crystal; space group; system; theory; remark; result
silicon strontium titanium oxide glass (Sr/(Si+Sr+Ti) = 0.29, Ti/(Si+Sr+Ti) = 0.22); -; -; ML-r²SCAN; a learned potential made the glass; ΔE_form -3.1 eV atom⁻¹
amorphous Si95B5 oxynitride with 53% N; -; -; ML-r²SCAN with HSE06's shift; "a learned potential made the glass; this method failed a lab check"; predicted Tauc optical gap 5.0 eV
BaTi2O4; I41/a; -; ML-HSE; -; predicted energy band gap 2.0 eV
Ge(100)/ScIr interface; -; -; ML-r²SCAN with HSE06 band edges; this method failed a lab check; n-type Schottky barrier 0.3 eV
GeScON glass (31.4 at.% Ge, 3.5 at.% Sc, 59.2 at.% O and 5.9 at.% N); -; -; ML-r²SCAN; a learned potential made the glass; ΔE_form -2.1 eV atom⁻¹
C23H32O6; P1; Ti on C's site, in the growth that favours it most; ML-r²SCAN with HSE06 band edges; further charges may be stable; defect formation energy at mid-gap 4.5 eV
VSi31O64; C2; -; ML-r²SCANh; -; predicted energy band gap 2.8 eV
W; Pm-3n; dilute Te solute; ML-r²SCAN; -; enthalpy of solution from the pure element 3.0 eV